Surrogate-model predictions

Formula, Functional, Remark, Work of separation [J/m²]
ThTe(110)/Ge(110), ML-estimated r2SCAN+rVV10, this method failed a lab check: work of separation, 2
LaPd3(111)/BaSnO3(110), ML-estimated r2SCAN+rVV10, this method failed a lab check: work of separation, 1.7
V(110)/LaCuO2(01-12), ML-estimated r2SCAN+rVV10, this method failed a lab check: work of separation, 2.8
GaF3(01-12)/Ca2Sn(100), ML-estimated r2SCAN+rVV10, -, 1.3
ZnAl2O4(100)/Ga2AsP(001) [zincblende (100)], ML-estimated r2SCAN+rVV10, -, 2.1
Fm-3m YB12(111) on P-3m1 La2O2Se(0001), ML-estimated r2SCAN+rVV10, this method failed a lab check: work of separation, 1.6
CoGa3(001)/YGe3(010), ML-estimated r2SCAN+rVV10, -, 2.5
Mg(10-11)/RbErO2(0001), ML-estimated r2SCAN+rVV10, this method failed a lab check: work of separation, 0.2
Cu3Sn(001)/MgB2(0001), ML-estimated r2SCAN+rVV10, -, 2.5
Im-3m Cs(110) on Fm-3m Rh2P(111), ML-estimated r2SCAN+rVV10, -, 1.1
ZnSnSb2(101)/V2O5(001), ML-estimated r2SCAN+rVV10, -, 0.8
YbPd(111)/YZn(111), ML-estimated r2SCAN+rVV10, -, 3.5
HfC(100)/ZnSnSb2(100), ML-estimated r2SCAN+rVV10, this method failed a lab check: work of separation, 0.9
Pm-3m VTc(110) on Ima2 Ca2Al2O5(010), ML-estimated r2SCAN+rVV10, this method failed a lab check: work of separation, 2
Zr5Te4(110)/As(0001), ML-estimated r2SCAN+rVV10, -, 0.7
CaGe2O5(010)/MgV2O6(001), ML-estimated r2SCAN+rVV10, -, 1
Ni(001) in contact with V2C(110) (ζ-Fe2N structure), ML-estimated r2SCAN+rVV10, "this method has passed no lab check, and failed one on pairs that react", 4.6
TaN(10-10) (P-6m2)/BaSe(100), ML-estimated r2SCAN+rVV10, this method failed a lab check: work of separation, 0.7
Pm-3m YZn(111) on Im-3m Fe(110), ML-estimated r2SCAN+rVV10, -, 3.3
Nb2GaC(10-10)/SnS(100), ML-estimated r2SCAN+rVV10, this method failed a lab check: work of separation, 0.9
LaTe(100)/DyNiSb(100), ML-estimated r2SCAN+rVV10, this method failed a lab check: work of separation, 1.8
BaS3(001)/Ca3SnO(100), ML-estimated r2SCAN+rVV10, -, 1.5
Ta(100)/SrH2(001), ML-estimated r2SCAN+rVV10, this method failed a lab check: work of separation, 1.6
Fm-3m NdS(100) on Fm-3m Ag(100), ML-estimated r2SCAN+rVV10, -, 1.3
C2/c Cu6Sn5(100) on Fm-3m Ni(110), ML-estimated r2SCAN+rVV10, -, 3.3
Ce(111) in contact with MoO2(100) (tugarinovite structure), ML-estimated r2SCAN+rVV10, "this method has passed no lab check, and failed one on pairs that react", 2.9
AgBr(110)/SnSe(010) (Cmcm), ML-estimated r2SCAN+rVV10, -, 0.5
cubic GeTe(100)/CaAgAs(10-10), ML-estimated r2SCAN+rVV10, -, 1.2
Pm-3m ScAl3(111) on P63/mmc Zr(10-11), ML-estimated r2SCAN+rVV10, -, 3
Rh(111) in contact with Ta-terminated Ta2AlC(0001) (211 MAX structure), ML-estimated r2SCAN+rVV10, "this method has passed no lab check, and failed one on pairs that react", 6.2
TaN(10-11) (P-62m)/TiRe(110), ML-estimated r2SCAN+rVV10, -, 4.3
Nb2B3(010)/hexagonal MoS2(0001), ML-estimated r2SCAN+rVV10, this method failed a lab check: work of separation, 1.6